Surrogate-model predictions

With surrogate HSE06, we obtain for a nearest-neighbor pair of an extra, interstitial Fe atom and a Li_Si substitution in silicon (remark: shallow levels aren't counted) a +1/0 thermodynamic level (from VBM) of 0.26 eV.